However they are worded, all statements below give machine-learned estimates of the named method's results, not calculations or measurements. Some random noise has been added.

Here the binding energy (neutral defects, energy released on pairing) for the Pd–Mo complex (Pd(Si)–Mo(Si)) in silicon is given by ML-estimated hybrid DFT (HSE06) as 0.7 eV.
In the case of fluorite-structured PbF2(111) coated with Pd(001), with a sheet density of 1.3e15 S atoms per cm² at the boundary (remark: not checked against measurements), the relaxed work of separation from ML-estimated DFT (r2SCAN) is about 0.18 J m⁻².
Going by ML-estimated hybrid DFT (HSE06), the stepwise interstitial binding energy for the Ag_i defect bound to the vacancy-dopant cluster In4V in diamond-cubic Ge (Fd-3m) (remark: all defects neutral) should be about 1.6 eV.
The ML-estimated DFT (r2SCAN) result for the relaxed work of separation of the Pd(001)/tugarinovite-structured MoO2(100) junction incorporating a sheet density of 2.4e14 S atoms per cm² (remark: not checked against measurements) is about 0.89 J m⁻².
ML-estimated hybrid DFT (HSE06) | P_Ge–Co_i in diamond-cubic Ge | association energy (neutral pair from neutral constituents, positive if bound) | 0.85 eV
Going by ML-estimated hybrid DFT (HSE06), the trap binding energy (last interstitial only, all species neutral, positive if trapped) for an extra S atom between lattice sites attached to a vacancy decorated with four P on adjacent substitutional sites in germanium should be 1.5 eV.
The table lists the ML-estimated hybrid DFT (HSE06) complex binding energy (neutral defects, isolated defects minus complex) for the tantalum–lithium complex (Ta_{Ge}–Li_{i}) in diamond-cubic Ge as 0.9 eV.
If ML-estimated hybrid DFT (HSE06) is used for a pair of adjacent defects in 1L WS2 comprising a single Cl atom replacing S and a single Co atom replacing W, the resulting neutral-pair binding energy is about 3.00 eV.
According to ML-estimated DFT (r2SCAN), the work of separation (relaxed separated slabs minus the joined interface, per unit area, with the impurity on its preferred side) for the interface between TiN(001) and Al-terminated 211 MAX-structured Ti2AlC(0001) containing H at an areal density of 7.2 nm^-2 (remark: not checked against measurements) equals 0.6 J m⁻².
In this work, the interstitial trapping energy for the Li_i defect trapped by a cluster of four P substituted next to a vacancy in diamond cubic Si (Fd-3m, no. 227) (remark: all defects neutral) at the ML-estimated hybrid DFT (HSE06) level is 2.6 eV.
For reference, the ML-estimated r2SCAN+rVV10 impurity-modified work of separation for Nb(110) on BaO-terminated cubic perovskite-structured BaTiO3(001) with 13.7 atoms of O per square nanometre trapped beneath the film (remark: this method failed a lab check: a work of adhesion's change between two substrates) is about 1.1 J m⁻².
For a system consisting of the As-on-Ge substitution at the SiO2/Ge(001) interface (remark: an idealized interface; a learned potential made the glass), the ML-estimated DFT (r2SCAN) interfacial segregation energy (energy at the preferred interface site, taking the semiconductor interior as zero) is -0.5 eV.
The ML-estimated hybrid DFT (HSE06) result for the pairing energy (neutral defects, energy released on pairing) of Bi on O's site next to Te on O's site in InGaZnO4 (P2/m, an ordered alloy) is about 0.5 eV.
